Surrogate-model predictions

According to estimated r2SCAN+rVV10, Co2FeAl(111) on a LaS(100) substrate has a work of separation of 2.05 J/m2. According to estimated r2SCAN+rVV10, the Tl(0001)–B-terminated HfB2(0001) interface (remark: this method has passed no lab check, and failed one on pairs that react) has a work of separation of 1.94 J/m2. At the estimated r2SCAN+rVV10 level, SrTl(110) on a cubic CdS(110) substrate (remark: this method failed a lab check: work of separation) shows a work of separation of 1.41 J/m2. According to estimated r2SCAN+rVV10, LaTe(100) on a PbSe(110) substrate (remark: this method failed a lab check: work of separation) has a work of separation of 0.9 J/m2. At the estimated r2SCAN+rVV10 level, Cu(100) on a TiGa3(101) substrate shows a work of separation of 2.92 J/m2. According to estimated r2SCAN+rVV10, Cu3Au(111) on a MgB2(10-10) substrate has a work of separation of 2.9 J/m2. According to estimated r2SCAN+rVV10, rhombohedral Al2O3(01-12) on a hexagonal CuAlO2(11-20) substrate has a work of separation of 1.34 J/m2. According to estimated r2SCAN+rVV10, Pb(100) on a Cu(110) substrate has a work of separation of 2.03 J/m2.